Task: estimate the ML-RPBE result for the (210) surface of AlPtTe [P213].
Answer: work function 4.4 eV

Q: What does ML-r²SCAN+rVV10 give for a Pd5SiSb(001) slab [P4/mmm]?
A: The work function is 4.9 eV.

Q: What does ML-r²SCAN give for a Sc3Pt4Sn4(010) slab [Immm]?
A: The work function is 4.3 eV.

Task: estimate the ML-r²SCAN result for the (201) surface of NdRh3Sb2 [C2/m].
Answer: work function 3.3 eV

Q: What does ML-LDA give for a ZrRuSe(110) slab [Cmcm]?
A: The work function is 4.2 eV.

Q: What does ML-r²SCAN give for an Y2RuIn(112) slab [P4/mmm]?
A: The work function is 3.2 eV.

Task: estimate the ML-r²SCAN result for the (10-17) surface of Hf2BBi [R-3m].
Answer: work function 4.1 eV

Q: What does ML-r²SCAN give for an AsIrSn(001) slab [Pnma]?
A: The work function is 4.6 eV.

Task: estimate the ML-r²SCAN result for a LaFSn(102) slab [Pnma].
Answer: work function 3.1 eV

Task: estimate the ML-r²SCAN result for the (100) surface of Sc2GaAgIr4 [I4122].
Answer: work function 4.3 eV

Q: What does ML-r²SCAN give for a Ca2CoIr2(112) slab [P4/mmm]?
A: The work function is 3.2 eV.

Q: What does ML-r²SCAN give for a SrCu4P2(20-1) slab [P21/c]?
A: The work function is 3.8 eV.

Task: estimate the ML-RPBE result for a Fe3Co4Ge2(11-20) slab [P-3m1].
Answer: work function 4.6 eV

Q: What does ML-r²SCAN give for a Rb5Ca2(10-17) slab [R-3m]?
A: The work function is 2.2 eV.

Q: What does ML-r²SCAN give for a W2Si(101) slab [P4/nmm]?
A: The work function is 4.6 eV.

Q: What does ML-r²SCAN give for a Ga5C4O(0001) slab [R-3m]?
A: The work function is 5.5 eV.